Machine-learning estimates, not calculations

{"formula": "bixbyite diindium trioxide", "case": "Hf–vacancy defect pair (Hf_In–V_O)", "xc": "estimated HSE06 hybrid DFT", "remark": "shallow levels aren't counted", "transition level above valence band (+3/+1) [eV]": 2.38}
{"formula": "carbon (C)", "sg": "Fd-3m, cubic", "case": "Pt–H defect pair (Pt_C–H_i)", "xc": "ML-estimated HSE06 hybrid DFT", "remark": "shallow levels aren't counted", "transition level above valence band (0/-1) [eV]": 2.92}
{"formula": "beta-gallium sesquioxide", "sg": "C2/m, monoclinic", "case": "P–W defect pair (P_O–W_Ga)", "xc": "ML-HSE06 hybrid DFT", "remark": "shallow levels aren't counted", "transition level above valence band (+2/+1) [eV]": 2.5}
{"formula": "β-trisilicon tetranitride", "case": "Hf–vacancy defect pair (Hf_Si–V_Si)", "xc": "ML-HSE06 hybrid DFT", "remark": "shallow levels aren't counted", "transition level above valence band (-2/-3) [eV]": 3.12}
{"formula": "ordered Hf0.5Zr0.5O2", "sg": "Pc, monoclinic", "case": "Cd–Sc defect pair (Cd_Hf–Sc_Hf), ordered alloy", "xc": "surrogate HSE06 hybrid DFT", "remark": "shallow levels aren't counted", "transition level above valence band (+1/0) [eV]": 0.56}
{"formula": "h-boron nitride", "case": "Be–I defect pair (Be_B–I_N)", "xc": "ML-predicted HSE06 hybrid DFT", "remark": "shallow levels aren't counted", "transition level above valence band (+1/-1) [eV]": 4.59}
{"formula": "diamond cubic elemental silicon", "sg": "Fd-3m, cubic", "case": "Al–Pd defect pair (Al_Si–Pd_Si)", "xc": "ML-estimated HSE06 hybrid DFT", "remark": "shallow levels aren't counted", "transition level above valence band (+1/0) [eV]": 0.38}
{"formula": "tungstenite (tungsten(IV) sulfide)", "sg": "P6_3/mmc, hexagonal", "case": "Ga–N defect pair (Ga_W–N_S)", "xc": "ML-predicted HSE06 hybrid DFT", "remark": "shallow levels aren't counted", "transition level above valence band (-1/-2) [eV]": 0.69}